Provenance: each value below was estimated by a machine-learned model emulating the named method, and none was calculated or measured. Some random noise has been added.

Going by surrogate r2SCAN, the relaxed adhesion energy (work per area to split the interface, minimized over which surface keeps the impurity) for Sn(100)/ZrSiO4(101) (zircon structure) with 0.65 ML of O between film and substrate (remark: not checked against measurements) should be 1.0 J/m².
The relaxed interfacial work of separation obtained with surrogate r2SCAN+rVV10 for TiN(001) deposited over 1.0e15 atoms/cm² of P on RuSi(110) (caesium chloride structure) (remark: this method has passed no lab check, and failed one on pairs that react) is 1.5 J/m².
The pair binding energy (energy of the isolated neutral defects minus that of the neutral pair) obtained with surrogate HSE06 for the first-neighbour pair formed by an interstitial Ti atom and one Cl atom in an interstitial position in bixbyite In2O3 is 4.28 eV.
For a system consisting of the Al interstitial located at the Si(111)/Nb6C5 boundary (remark: an idealized interface), the surrogate r2SCAN segregation energy (energy change on moving the dopant from inside the semiconductor to its most stable interface site) is -2.8 eV.
The predicted stepwise interstitial binding energy for Si (Fd-3m) containing interstitial Ru attached to a dopant-vacancy complex of composition CV (remark: all defects neutral), using surrogate HSE06, is 4.75 eV.
Question: For the Mo_i defect located at the Si(110)/CuS2 boundary (remark: an idealized interface), what is the best-site segregation energy (interface minus semiconductor interior) in surrogate r2SCAN? Answer: -1.9 eV.
The predicted binding energy (energy released when two neutral defects form a neutral pair) for interstitial B next to an interstitial Co atom in germanium, using surrogate HSE06, is about 2.0 eV.
The surrogate r2SCAN prediction for the interfacial segregation energy of Zn at an interstitial site at the Si(001) face beneath a layer of VGe2 (remark: an idealized interface) is about -2.5 eV.
The surrogate HSE06 number for the binding energy of the 1NN complex of the Te-on-As substitution with the P_Al substitutional defect in AlAs (remark: all defects neutral) is about 0.37 eV.
